Rough figures, taken from calculations and perturbed at random.

The approximate r2SCAN with HSE06 band edges functional places the electron Schottky barrier for Ti2Pd on β-Ga2O3(010) (remark: this method failed its lab check) at 0.0 eV.
For the Si–vacancy pair moving on the Zn sublattice in zinc monoxide (net charge 0), the upper limit of the migration energy for three-dimensional diffusion expected from approximate r2SCAN meta-GGA is about 2.78 eV.
Applied to La migration by the interstitial mechanism in HfSiO4 (I41/amd, zircon-type, charge +3), approximate r2SCAN meta-GGA gives the upper limit of the migration energy for three-dimensional diffusion as 2.4 eV.
For a pair made of a P atom occupying a N lattice site and F at an interstitial site (P_{N}–F_{i}) in gallium mononitride (remark: F_i can rearrange into a lower defect), approximate HSE06 hybrid DFT gives the binding energy E_b (neutral pair from neutral constituents, energy cost of separating the pair) as 0.76 eV.
